Approximate values from a learned model for known or invented materials (not calculations).

ML-r²SCAN with HSE06 band edges gives a phosphorus vacancy defect in BeSiP$_2$ (I-42d) (remark: further charges may be stable) a (+1/0) defect level below the bottom of the conduction band of 0.70 eV. ML-DFT-r2SCAN predicts that tin arsenide (SnAs$_2$) (P4/nmm) has a formation energy with SOC of 0.06 eV/atom. ML-DFT-r2SCAN gives rubidium tungsten neptunium oxide (RbWNpO$_6$) (P312) a formation energy with SOC of -2.72 eV/atom. ML-DFT-r2SCAN gives AgHSeO3 (P212121) a ⟨ω$_{ph}$⟩ of 518 1/cm. ML-DFT-r2SCAN gives the La-Pd-Pt-Al compound La$_2$PdPt$_3$Al$_4$ (P-4m2) a density of states at the Fermi level of 0.71 per eV per atom. ML-DFT-r2SCAN predicts that terbium gallium oxide (TbGaO$_3$) (P4/mbm) has a hole eff. mass (c direction) of 1.55 mₑ. ML-r²SCAN+rVV10 gives a cubic Laves phase NdMg$_2$ (100)/hexagonal MoTe$_2$ (0001) junction a closest atomic contact across the interface of 2.99 Å. ML-r²SCAN+rVV10 shifted to the HSE06 gap predicts that rubidium sodium tantalum oxide (RbNaTa$_2$O$_6$) (Fm-3m) has a direct-transition absorption onset at α = 1 × 10⁴ cm⁻¹ of 4.03 eV. ML-DFT-r2SCAN predicts that lithium plutonium oxide (Li$_6$PuO$_6$) (R-3) has an average volume per atom of 10.3 Å³ per atom. ML-DFT-r2SCAN predicts that RbGaCuF8 (C2/m) has an average sound velocity of 2.31 km s⁻¹. ML-DFT-r2SCAN predicts that lanthanum disilicide (LaSi$_2$) (P6/mmm) has a C$_{abs}$/V of a small sphere in water (400–700 nm) of 19.5 μm²/μm³. ML-DFT-r2SCAN predicts that the Y-Pa-Ru compound Y$_2$PaRu$_2$ (Immm) has an imaginary part of the dielectric constant due to interband transitions at 1.25 eV of 28.8. ML-DFT-r2SCAN gives LuSF (R-3m) a largest phonon DOS gap of 17 1/cm. ML-DFT-r2SCAN predicts that pentalithium gallate (Li$_5$GaO$_4$) (Pna2$_1$) (at 300 kelvin) has a Γ$_{4ph}$ as a percentage of Γ$_{total}$ for heat-carrying phonons of 4.35. ML-r²SCAN+U predicts that SrMoF6 (R-3) has a density of states effective mass for electrons of 13.3 mₑ. ML-DFT-r2SCAN predicts that a neutral hafnium vacancy defect in strontium hafnium oxide (Sr$_2$HfO$_4$) (Pbam) (Hf-rich conditions) has a formation energy before geometry optimization of 17.7 eV.